orthorhombic WRh$_3$Ir$_2$ in Pmmn by ML-DFT-r2SCAN -> incompressibility 328 GPa
orthorhombic TiSn$_3$Se$_8$ in Immm, pair of Sn_Ti and Ti_Sn antisite defects, charge: 0 by ML-DFT-r2SCAN -> formation energy of a close antisite pair 0.0 eV
interface between AuCu$_3$ and diamond(001) by ML-r2SCAN with HSE06 band edges (remark: this method failed a lab check) -> Φ$_{Bn}$ 4.4 eV
junction between In$_{0.4375}$Ga$_{0.5625}$As$_{0.3125}$P$_{0.6875}$ and In$_{0.1875}$Al$_{0.0625}$Ga$_{0.75}$Sb on a (001) GaP substrate by ML-HSE06 with spin–orbit coupling (remark: this method failed a lab check) -> conduction band offset E$_c$(second layer) − E$_c$(first layer) -0.3 eV